Estimates, from a fitted model

For each compound: ML-estimated ΔH_f [eV/atom]; ML-estimated volume per atom [Å^3]; ML-estimated Debye temperature θ_D [K]; ML-estimated linear coefficient of thermal expansion [10⁻⁶/K]
Cs2TeO4 | -1.65 23 170 28.3
Ba3PtO2(BO3)2 | -2.64 14.3 310 14.3
H7NaS4 | -0.35 15.9 240 27.3
Pt7Ru3 | 0.02 14.6 340 7.8
Cr0.01Mn3.99N0.8 | -0.18 11.8 470 14.9
VGe | -0.34 14.5 480 11.9
Ge0.93Sn0.07 | -0.01 23 340 6.4
LiWO3 | -2.28 10.3 480 12.1